Surrogate-model predictions

| Crystal | Functional | Remark | Result |
|---|---|---|---|
| PbF2(110) on top of SiC(100) (F-43m) | estimated r2SCAN+rVV10 | - | separation work 1.4 J/m^2 |
| Cd(0001) on rock salt-structured TaN(001) | estimated r2SCAN+rVV10 | this method has passed no lab check, and failed one on pairs that react | ideal work of separation (W_sep) 1.23 J/m^2 |